# Machine-learning estimates for possibly hypothetical materials (not first-principles results)

formula, method, interface energy [J/m²]
TiCr2 on GaN(10-10), ML-r²SCAN, 0.68
Nb3Ge on GaN(10-10), ML-r²SCAN, 1.14